Machine-learning estimates, not calculations

Formula & Functional & Remark & Interface separation energy [J/m2] \\
\hline
Fm-3m Ag(100) on R-3m KLaO2(10-14) & ML-predicted r2SCAN+rVV10 & this method failed a lab check: work of separation & 0.6 \\
Ta2Se3(10-1) [P21/m]/Ba3P14(010) [P21/c] & ML-predicted r2SCAN+rVV10 & this method failed a lab check: work of separation & 0.57 \\